Machine-learning estimates, not calculations

Within ML-estimated HSE06, the 0 state of interstitially diffusing Cl in C (diamond-cubic) is found to have an energy barrier for diffusion (excluding formation) of 1.95 eV.